| Formula | Space group | Functional | Result |
|---|---|---|---|
| Ta3Se2 | I4/mmm | ML-r²SCAN+rVV10 | plasma frequency 4.18 eV |
| InZn2Zr3(110) surface | P4/mmm | ML-r2SCAN meta-GGA | surface energy 1.55 J/m2 |